Crystal & Space group & Theory & VBM depth below vacuum [eV] \\
\hline
LaYB2O6 (0 1 0) surface & P-1 & ML-DFT-r2SCAN & 6.3 \\
CsPdO (1 1 0) surface & Cmcm & ML-r²SCAN+U & 1.7 \\